Output of a DFT surrogate for possibly hypothetical materials

Ga3Pb [Pmmn]; ML-r2SCAN; average linear thermal expansivity at T = 300 K: 24.4 ×10⁻⁶ K⁻¹
Tl3Si26 [P-3m1]; ML-r2SCAN; average linear thermal expansivity at T = 300 K: 6.8 ×10⁻⁶ K⁻¹
TcCeC2 [Pmm2]; ML-r2SCAN, quasi-harmonic to first order; mean linear thermal expansion coefficient at 300 K from r2SCAN: 6.3 ×10⁻⁶ K⁻¹
Be3Mg2TeS4 [Pbcn]; ML-r2SCAN, quasi-harmonic to first order; mean linear thermal expansion coefficient at 300 K from r2SCAN: 9.0 ×10⁻⁶ K⁻¹
ZrN (zirconium nitride) [Fm-3m]; ML-r2SCAN, quasi-harmonic to first order; mean linear thermal expansion coefficient at 300 K from r2SCAN: 6.7 ×10⁻⁶ K⁻¹
AlTi3P4 [Pm-3m]; ML-r2SCAN; average linear thermal expansivity at T = 300 K: 10.9 ×10⁻⁶ K⁻¹
LaRhO3 [Imma]; ML-r2SCAN; average linear thermal expansivity at T = 300 K: 6.9 ×10⁻⁶ K⁻¹
NbGaCu2O6 [P21/c]; ML-r2SCAN; average linear thermal expansivity at T = 300 K: 8.0 ×10⁻⁶ K⁻¹
Sr7Hf(BO3)6 [R-3]; ML-r2SCAN; average linear thermal expansivity at T = 300 K: 10.1 ×10⁻⁶ K⁻¹
GaIn6NaTe5Se6 [P21/c]; ML-r2SCAN, quasi-harmonic to first order; mean linear thermal expansion coefficient at 300 K from r2SCAN: 13.2 ×10⁻⁶ K⁻¹
GaGeAs [Fmm2]; ML-r2SCAN, quasi-harmonic to first order; mean linear thermal expansion coefficient at 300 K from r2SCAN: 7.0 ×10⁻⁶ K⁻¹
B (boron) [P63/mmc]; ML-r2SCAN, quasi-harmonic to first order; mean linear thermal expansion coefficient at 300 K from r2SCAN: 3.5 ×10⁻⁶ K⁻¹